# Surrogate-model predictions for known or invented materials

ML-r²SCAN+rVV10 run on triclinic Sr16Ge3As2Te7 in P1 finished: effective mass of electrons = 0.65 m0